Surrogate-model predictions for known or invented materials (not calculations):

LaCa2Ga7 (Cmmm); ML-r2SCAN; Young's modulus 101 GPa
NiIrPt₂ (P2₁2₁2); ML-r²SCAN+rVV10; states at Fermi level 0.98 per eV per atom
ZnNiP₄O₁₂ (C2/c); ML-r²SCAN+U; vibrational free energy (50 K) 97.6 meV/atom
Sr₆GaN₅ (P6₃/mcm); ML-r2SCAN; Debye temperature of the mean phonon frequency 445 K
BiTaSbO6 (P42nm); ML-r2SCAN; highest plasma frequency 2.53 eV
AgHg2AlTe4 (I-4); ML-r²SCAN+rVV10 and r²SCAN; largest clamped film e31f 0.186 C/m²
La₆CBr₁₄ (Cmce); ML-r2SCAN; distance to the next conduction band 0.00 eV
TlSc₂IO₈ (Cmmm); ML-r2SCAN; cohesive energy 4.70 eV/atom
KNaMoO2Br4 (P4/nmm), (001) surface; ML-r2SCAN; estimated gap at face 1.35 eV
HfNiAl₅ (P4/mmm); ML-r2SCAN; mean interband ε2 from 800 to 2500 nm 27.4
LaFeH₅ (Immm); ML-r2SCAN; magnetic moment 0.000 μB per atom
GaSb₀.₅As₀.₅/In₀.₂₅Ga₀.₇₅As₀.₇₅P₀.₂₅ heterostructure, (110) orientation, at the in-plane lattice constant of AlP₀.₃₇₅Sb₀.₆₂₅; ML-HSE06 + spin-orbit coupling; estimated first layer's gap 0.65 eV
CuAgMoSe₄ (C222₁); ML-r²SCAN+rVV10 and r²SCAN; size of hydrostatic d 0.06 pC/N
Y₃Cu₄Ni (P4/mmm); ML-r2SCAN; interband ε2 (1.25 eV) 23.3
Rb₂AgClF₈ (Immm); ML-r²SCAN shifted to the HSE06 gap; Abbe number 27.1
LaZrO4 (C2/c), at 300 K; ML-r²SCAN+U; lattice thermal conductivity (c) 4.3 W/(m K)
Pt(100) on top of CuInSe₂(110); ML-r²SCAN+rVV10; shortest distance across 2.41 Å
LaY (R3̄m); ML-r2SCAN; lowest plasmon 10.4 eV
Cs₂Ce₂NiPdO₆ (Imm2); ML-r2SCAN; magnetic moment 0.001 μB per atom
Ag₂O₃(010) on top of CuGaS₂(110); ML-r²SCAN+rVV10; shortest distance across 1.70 Å
Bi₂TeS₆ (C2/m), 300 K; ML-r²SCAN+rVV10; heat capacity weighted anharmonic linewidth percent of frequency 5.52
Al₀.₁₂₅In₀.₈₇₅As/Ga₀.₅In₀.₅As heterostructure, (001) orientation, at the in-plane lattice constant of InP; ML-HSE06 + spin-orbit coupling; estimated second layer's gap 0.65 eV
UIrNb (P6̄2m); ML-r2SCAN; elastic constant (C11) 259 GPa
BaMg₂ZnIn (I4mm); ML-r2SCAN; volume 28.0 Å³ per atom